Estimated by a model fitted to DFT

hexagonal Ti(0001) grown on rhombohedral Ga2O3(0001) | ML-estimated r²SCAN+rVV10 (remark: this method failed a lab check: work of separation) | W_sep: 3.08 J m⁻²
tetragonal PdHg(110) grown on ε-GaSe(0001) | ML-estimated r²SCAN+rVV10 (remark: this method failed a lab check: work of separation) | W_sep: 0.45 J m⁻²
perovskite YCrO3(110) grown on monoclinic InTaO4(010) | ML-estimated r²SCAN+rVV10 | W_sep: 1.74 J m⁻²
trigonal Ta2C(01-11) grown on hexagonal NbSe2(0001) | ML-estimated r²SCAN+rVV10 | W_sep: 1.96 J m⁻²
hexagonal Ti2InN(10-10) grown on hexagonal Mo2GaC(10-12) | ML-estimated r²SCAN+rVV10 | W_sep: 3.3 J m⁻²
cubic GaAs(111)B grown on rhombohedral RbHoS2(0001) | ML-estimated r²SCAN+rVV10 | W_sep: 0.57 J m⁻²
tetragonal Mo5Si3(110) grown on C40 TaGe2(10-10) | ML-estimated r²SCAN+rVV10 | W_sep: 3.53 J m⁻²
tetragonal TaAs(001) grown on tetragonal Mo5Ge3(110) | ML-estimated r²SCAN+rVV10 | W_sep: 4.89 J m⁻²
cubic K2SnCl6(110) grown on orthorhombic BaZnF4(010) | ML-estimated r²SCAN+rVV10 | W_sep: 0.21 J m⁻²
interface between Pd(001) and Co2Si-structured Ni2Si(210) | ML-estimated r²SCAN+rVV10 (remark: this method has passed no lab check, and failed one on pairs that react) | W_sep: 4.15 J m⁻²
cubic TaC(100) grown on rock-salt InTe(111) | ML-estimated r²SCAN+rVV10 | W_sep: 0.97 J m⁻²
monoclinic TiO(001) grown on hexagonal TaSi2(0001) | ML-estimated r²SCAN+rVV10 | W_sep: 2.89 J m⁻²
Pm-3m ScPt3(111) on P63/mmc Ti(10-11) | ML-estimated r²SCAN+rVV10 | W_sep: 4.83 J m⁻²
hexagonal Zr(0001) grown on monoclinic MoO2(10-1) | ML-estimated r²SCAN+rVV10 | W_sep: 3.81 J m⁻²
α-Ti3AlC2(0001) grown on B2 HoMg(100) | ML-estimated r²SCAN+rVV10 | W_sep: 2.79 J m⁻²
orthorhombic AgCuS(100) grown on rhombohedral InSe(0001) | ML-estimated r²SCAN+rVV10 | W_sep: 0.24 J m⁻²
cubic YB12(111) grown on rhombohedral Al2O3(01-12) | ML-estimated r²SCAN+rVV10 (remark: this method failed a lab check: work of separation) | W_sep: 1.51 J m⁻²
rhombohedral NaInSe2(01-12) grown on wurtz-stannite Cu2HgSiS4(010) | ML-estimated r²SCAN+rVV10 | W_sep: 0.27 J m⁻²
body-centered tetragonal In(001) grown on cubic Lu2Ti2O7(100) | ML-estimated r²SCAN+rVV10 (remark: this method failed a lab check: work of separation) | W_sep: 0.72 J m⁻²
D022 NbGa3(112) grown on monoclinic Cu2SiS3(010) | ML-estimated r²SCAN+rVV10 (remark: this method failed a lab check: work of separation) | W_sep: 1.33 J m⁻²
cubic Ba3SnO(100) grown on monoclinic PbTi3O7(001) | ML-estimated r²SCAN+rVV10 (remark: this method failed a lab check: work of separation) | W_sep: 2.08 J m⁻²
I4/mcm CuAl2(101) on P63mc MgTe(10-10) | ML-estimated r²SCAN+rVV10 (remark: this method failed a lab check: work of separation) | W_sep: 0.67 J m⁻²
interface between Pt(111) and orthorhombic perovskite-structured LaGaO3(010) | ML-estimated r²SCAN+rVV10 (remark: this method failed a lab check: a work of adhesion's change between two substrates) | W_sep: 2.03 J m⁻²
orthorhombic BaZnOS(110) grown on trigonal HfSe2(0001) | ML-estimated r²SCAN+rVV10 | W_sep: 0.46 J m⁻²